Surrogate-model predictions

Q: What does ML-estimated r²SCAN+rVV10 give for ScB2(10-11) deposited on YGe3(010)?
A: The work of separation W_sep is 2.45 J m⁻².

Q: What does ML-estimated r²SCAN+rVV10 give for MoSi2(001) deposited on Sr(10-10)?
A: The work of separation W_sep is 2.24 J m⁻².

Q: What does ML-estimated r²SCAN+rVV10 give for Al(100) deposited on NdB6(111)?
A: The work of separation W_sep is 1.36 J m⁻².

Task: estimate the ML-estimated r²SCAN+rVV10 result for LaCuOSe(100) deposited on AlAs(110).
Answer: work of separation W_sep 0.66 J m⁻²

Task: estimate the ML-estimated r²SCAN+rVV10 result for Ti5Si4(101) deposited on Pd2Ge(10-10).
Answer: work of separation W_sep 3.47 J m⁻²

Task: estimate the ML-estimated r²SCAN+rVV10 result for HoTl(100) deposited on Gd2Ti2O7(100) (remark: this method failed a lab check: work of separation).
Answer: work of separation W_sep 2.47 J m⁻²

Q: What does ML-estimated r²SCAN+rVV10 give for F-43m ZnTe(110) on Pnnm InS(010)?
A: The work of separation W_sep is 0.6 J m⁻².

Task: estimate the ML-estimated r²SCAN+rVV10 result for HfRu(111) deposited on Ta(111).
Answer: work of separation W_sep 6.81 J m⁻²

Q: What does ML-estimated r²SCAN+rVV10 give for NbSb2(10-1) deposited on tetragonal MoO2(001)?
A: The work of separation W_sep is 1.07 J m⁻².

Task: estimate the ML-estimated r²SCAN+rVV10 result for NbPd3(101) deposited on AuSn4(010).
Answer: work of separation W_sep 2.83 J m⁻²

Q: What does ML-estimated r²SCAN+rVV10 give for Pm-3m YMg(110) on P-421c Pd4Se(100)?
A: The work of separation W_sep is 4.15 J m⁻².

Task: estimate the ML-estimated r²SCAN+rVV10 result for ZnSiAs2(100) deposited on KF(100).
Answer: work of separation W_sep 0.17 J m⁻²

Q: What does ML-estimated r²SCAN+rVV10 give for PrCd(100) deposited on BaCu2O2(001) (remark: this method failed a lab check: work of separation)?
A: The work of separation W_sep is 2.7 J m⁻².

Q: What does ML-estimated r²SCAN+rVV10 give for P-3m1 Ag2F(10-10) on Fm-3m Li2S(110) (remark: this method failed a lab check: work of separation)?
A: The work of separation W_sep is 1.44 J m⁻².

Q: What does ML-estimated r²SCAN+rVV10 give for NbP(101) deposited on MoSi2(101)?
A: The work of separation W_sep is 3.1 J m⁻².

Task: estimate the ML-estimated r²SCAN+rVV10 result for Au(100) deposited on BeTe(100) (remark: this method failed a lab check: work of separation).
Answer: work of separation W_sep 1.37 J m⁻²

Q: What does ML-estimated r²SCAN+rVV10 give for Ni(100) deposited on NbSe2(0001)?
A: The work of separation W_sep is 2.1 J m⁻².

Q: What does ML-estimated r²SCAN+rVV10 give for CoGe(001) deposited on MgS(100) (remark: this method failed a lab check: work of separation)?
A: The work of separation W_sep is 1.64 J m⁻².

Q: What does ML-estimated r²SCAN+rVV10 give for Al3Sc(111) on SnO2-ended BaSnO3(001) (cubic perovskite structure) (remark: this method failed a lab check: a work of adhesion's change between two substrates)?
A: The work of separation W_sep is 2.19 J m⁻².

Task: estimate the ML-estimated r²SCAN+rVV10 result for GdSb(100) deposited on HfRu(100).
Answer: work of separation W_sep 3.46 J m⁻²

Task: estimate the ML-estimated r²SCAN+rVV10 result for P6/mmm LaZn5(11-21) on I-42m V3S(110).
Answer: work of separation W_sep 2.39 J m⁻²

Task: estimate the ML-estimated r²SCAN+rVV10 result for Er(0001) deposited on ZrTe2(0001).
Answer: work of separation W_sep 1.9 J m⁻²

Task: estimate the ML-estimated r²SCAN+rVV10 result for Imm2 SrSi6N8(100) on Pnma Ca2Ge(100).
Answer: work of separation W_sep 1.98 J m⁻²

Task: estimate the ML-estimated r²SCAN+rVV10 result for SrHg(100) deposited on hexagonal NbN(10-12).
Answer: work of separation W_sep 2.25 J m⁻²

Q: What does ML-estimated r²SCAN+rVV10 give for WSi2(001) deposited on TaN(10-10) (P-6m2)?
A: The work of separation W_sep is 2.09 J m⁻².

Q: What does ML-estimated r²SCAN+rVV10 give for PtCoO2(0001) deposited on Ba3Nb2O8(0001) (remark: this method failed a lab check: work of separation)?
A: The work of separation W_sep is 0.85 J m⁻².

Task: estimate the ML-estimated r²SCAN+rVV10 result for TiSi2(111) (Fddd) deposited on VNi3(001).
Answer: work of separation W_sep 4.46 J m⁻²

Task: estimate the ML-estimated r²SCAN+rVV10 result for Pm-3m ErMg(110) on I-4 Ti3Ge(110).
Answer: work of separation W_sep 2.51 J m⁻²

Task: estimate the ML-estimated r²SCAN+rVV10 result for Sc2Se3(001) deposited on GaP(110).
Answer: work of separation W_sep 1.16 J m⁻²

Task: estimate the ML-estimated r²SCAN+rVV10 result for TiIr3(100) deposited on CdCN2(11-20) (remark: this method failed a lab check: work of separation).
Answer: work of separation W_sep 2.34 J m⁻²

Task: estimate the ML-estimated r²SCAN+rVV10 result for TaGe2(0001) deposited on Zr3Al3C5(0001).
Answer: work of separation W_sep 2.65 J m⁻²

Task: estimate the ML-estimated r²SCAN+rVV10 result for Fm-3m Pd(110) on Pnma YFeO3(100) (remark: this method failed a lab check: work of separation).
Answer: work of separation W_sep 1.95 J m⁻²